Estimates, from a fitted model

Columns: ML-estimated bandgap [eV]; ML-estimated coefficient of thermal conductivity [W/(m K)]; ML-estimated highest phonon frequency [cm⁻¹]; ML-estimated static permittivity
Yb2Te2.7Ba0.3 [Fddd]: 1.40 1.01 140 14.1
Ag$_{2}$HgGeS$_{4}$ [Pmn2$_{1}$, No. 31]: 1.80 0.491 400 11.8
NaCa2HfInS6: 2.61 1.12 390 15.9
C$_{4}$H$_{19}$Cs$_{19}$Hg$_{7}$O$_{4}$Se$_{19}$: 2.25 0.471 2000 8.9
HfBa$_{2}$Te$_{2}$Se$_{2}$: 0.87 0.69 230 23.7
Cs$_{2}$Te$_{0.99}$N$_{0.01}$Cl$_{6}$: 2.80 0.491 310 7.0
BaYGe$_{4}$N$_{7}$: 3.46 4.48 900 14.7
Rb0.1Cs0.9PrHgSe3: 2.40 0.51 220 13.9
TiV$_{2}$O$_{7}$: 2.35 3.94 1000 22.5
Na$_{2}$TiCu$_{2}$Te$_{4}$: 0.98 0.87 280 12.7
Zn2SiSe4: 2.96 2.28 420 9.3
Ag$_{2}$Cr$_{3}$GeSe$_{8}$: 0.69 0.72 310 14.4
KGaS$_{2}$: 3.65 2.77 390 8.5
Cs0.96Rb0.04PrSe2: 2.91 1.42 170 11.4
SMnSb: 1.08 2.73 290 23.6
Sr$_{3}$BeSi$_{3}$Ag$_{6}$Se$_{13}$: 1.78 0.467 470 12.3